intermetallic ZrPd₉In₂ in P4/mmm
functional: ML-r2SCAN
formation energy per atom: -0.6 eV per atom